Surrogate-model predictions

1. elemental silicon, sodium in an interstitial position adjacent to carbon in an interstitial position: ML-estimated hybrid DFT (HSE06) (remark: shallow levels aren't counted) (+/0) CTL above the VBM 0.59 eV
2. hafnium zirconate [#7], lithium in an interstitial position adjacent to an aluminum-for-hafnium substitution, an ordered alloy: ML-hybrid DFT (HSE06) (remark: shallow levels aren't counted) (+/0) CTL above the VBM 0.73 eV